Estimates, from a fitted model

Columns: ML-estimated shear modulus [GPa]; ML-estimated volume per atom [Å³/atom]
MgP2 (P41212) = 24 22.5
Ti1.3Rh1.7 = 52 14.62
BaAg<sub>2</sub>SiSe<sub>4</sub> = 16 25.8
SrMnP = 37 21.9
Ti<sub>0.9</sub>Nb<sub>0.1</sub>B<sub>1.97</sub> = 250 8.70
Ba0.92Ni4Sn5.08Sb6.92 = 45 23.1
Ce<sub>0.52</sub>Nd<sub>0.48</sub>O<sub>1.9</sub> = 78 13.90
Ta<sub>0.93</sub>W<sub>0.07</sub> = 75 17.92
Mo<sub>0.3</sub>Ta<sub>0.7</sub>C<sub>0.996</sub> (Fm-3m) = 210 10.79
SrAgCl<sub>3</sub> (Pm-3m) = 11 25.8
Mn<sub>3</sub>Sb<sub>2</sub>(GeO<sub>4</sub>)<sub>3</sub> (Ia-3d) = 42 12.98
Ba<sub>2</sub>Si<sub>2</sub>C<sub>3</sub> = 37 19.07
NaTi<sub>3</sub>AlO<sub>8</sub> = 58 11.88
Zn<sub>0.7</sub>Pd<sub>0.3</sub> = 44 14.68
Al<sub>0.63</sub>B<sub>0.07</sub>Ni<sub>0.936</sub>Si<sub>0.364</sub> = 77 11.88
V<sub>3</sub>Ag = 61 14.70
ZnZrNi<sub>2</sub>Sb<sub>2</sub> = 49 18.34
SiAs<sub>5</sub>H<sub>11</sub>C<sub>3</sub> = 6.0 14.23
P<sub>5</sub>Pt<sub>3</sub> = 90 15.96
NaLuSi<sub>2</sub>O<sub>6</sub> = 58 12.16
Nd<sub>2</sub>ZrGa<sub>2</sub>Mo<sub>4</sub>O<sub>20</sub> = 35 14.58
RuN<sub>0.7425</sub>As<sub>0.2475</sub> (Fm-3m) = 100 11.14
SrHo2Al2O7 = 110 11.20
Zn<sub>0.74</sub>Fe<sub>0.18</sub>Mg<sub>0.064</sub>Cd<sub>0.016</sub>Al<sub>1.99</sub>O<sub>4</sub> (Fd-3m) = 100 9.54